{"formula": "Co3Ni", "sg": "Fmmm", "xc": "ML-DFT-r2SCAN", "mean linear thermal expansion at 300 K [ppm/K]": 12}
{"formula": "Mg0.125Cd0.125Zn0.75O/InxAl1−xN (x = 0.0625), pseudomorphic on ZnO(0001)", "xc": "ML-HSE06 + spin-orbit coupling", "remark": "this method failed a lab check", "electron barrier from the first layer into the second [eV]": 1.5}
{"formula": "SrCaSiO4 (0 1 1) surface", "sg": "P2_1/c", "case": "from the bulk band edges", "xc": "ML-DFT-r2SCAN", "ionization potential [eV]": 5.2}
{"formula": "La7Ge3", "sg": "I-43m", "case": "(110) surface", "xc": "ML-DFT-PBEsol", "surface energy [J/m²]": 0.9}
{"formula": "InAsO4", "sg": "P3_121", "case": "neutral V_O defect, in the oxygen-rich limit", "xc": "ML-DFT-r2SCAN", "defect formation energy [eV]": 2.6}
{"formula": "Ni4TaFeS8", "sg": "F-43m", "xc": "ML-DFT-HSE06", "predicted band gap [eV]": 0.8}
{"formula": "ZrNbAl4 (0 1 1) surface", "sg": "Immm", "xc": "ML-r²SCAN+rVV10", "surface energy [J/m²]": 2.0}
{"formula": "NbCo2Ga contact on AlP (110)", "xc": "ML-r²SCAN with HSE06 band edges", "remark": "this method failed a lab check", "electron barrier [eV]": 0.6}
{"formula": "Zn5Fe18O32", "sg": "R3m", "xc": "ML-r²SCAN+U", "bulk modulus [GPa]": 180}
{"formula": "Zr-P-B metallic glass (11 at.% P and 8 at.% B, balance Zr)", "xc": "ML-DFT-r2SCAN", "remark": "a learned potential made the glass", "density [g/cm³]": 6.3}
{"formula": "RhSiGe (1 0 3) surface", "sg": "P4/nmm", "xc": "ML-DFT-r2SCAN", "surface energy [J/m²]": 1.1}
{"formula": "Pd2Si contact on InGaP2 (001)", "xc": "ML-DFT-r2SCAN", "interface energy [J/m²]": 0.9}